rhombohedral SrZrB₂S₆ (0001) surface [R3̄] | ML-r²SCAN | surface energy: 0.32 J/m²
cubic Mg₃Ta₂Al₁₈ [Fd3̄m] | ML-r²SCAN | mean linear thermal expansion at 300 K: 13.2 ppm/K